Estimated by a model fitted to DFT

| formula | space group | case | theory | remark | result |
|---|---|---|---|---|---|
| gallium mononitride | - | $\mathrm{Cu_{Ga}}$–$\mathrm{Be_{i}}$ complex | ML-HSE06 hybrid DFT | shallow levels aren't counted | transition level above valence band (+1/0) 0.57 eV |
| beta-trisilicon tetranitride | P6$_{3}$/m | $\mathrm{Be_{Si}}$–$\mathrm{Be_{Si}}$ complex | ML-HSE06 hybrid DFT | shallow levels aren't counted | transition level above valence band (-2/-3) 2.23 eV |
| elemental silicon | - | $\mathrm{Mn_{Si}}$–$\mathrm{Cl_{i}}$ complex | surrogate HSE06 hybrid DFT | shallow levels aren't counted | transition level above valence band (+2/+1) 0.11 eV |
| wurtzite AlN | P63mc | B on Al's site next to Ba on Al's site | ML-HSE06 hybrid DFT | shallow levels aren't counted | transition level above valence band (0/-1) 1.92 eV |
| monoclinic zirconium(IV) oxide | - | $\mathrm{C_{i}}$–$\mathrm{Li_{i}}$ complex | ML-predicted HSE06 hybrid DFT | shallow levels aren't counted | transition level above valence band (+5/+2) 2.66 eV |
| θ-Al2O3 | C2/m | B on Al's site next to N on O's site | ML-HSE06 hybrid DFT | shallow levels aren't counted | transition level above valence band (+3/+1) 1.05 eV |
| monoclinic hafnium(IV) oxide | - | $\mathrm{Re_{Hf}}$–$\mathrm{Sc_{Hf}}$ complex | ML-HSE06 hybrid DFT | shallow levels aren't counted | transition level above valence band (-2/-3) 5.35 eV |
| 4H-carborundum | P6$_{3}$mc | $\mathrm{N_{Si}}$–$\mathrm{H_{i}}$ complex | surrogate HSE06 hybrid DFT | shallow levels aren't counted | transition level above valence band (+1/0) 1.08 eV |
| monoclinic ordered Hf$_{0.5}$Zr$_{0.5}$O$_{2}$ | Pc | $\mathrm{N_{O}}$–$\mathrm{Y_{Hf}}$ complex, an ordered alloy | ML-HSE06 hybrid DFT | shallow levels aren't counted | transition level above valence band (+4/+3) 1.25 eV |
| α-quartz SiO2 | P3221 | Cd on Si's site next to interstitial F | surrogate HSE06 hybrid DFT | shallow levels aren't counted | transition level above valence band (0/-1) 1.51 eV |
| tetragonal germanium(IV) oxide | - | $\mathrm{Ta_{Ge}}$–$\mathrm{Ta_{Ge}}$ complex | ML-estimated HSE06 hybrid DFT | shallow levels aren't counted | transition level above valence band (+2/0) 3.64 eV |
| C | Fd-3m | Mg on C's site next to interstitial Cl | estimated HSE06 hybrid DFT | shallow levels aren't counted | transition level above valence band (+1/0) 1.97 eV |
| h-BN | P63/mmc | Cu on B's site next to a vacancy of N | estimated HSE06 hybrid DFT | shallow levels aren't counted | transition level above valence band (+1/0) 0.56 eV |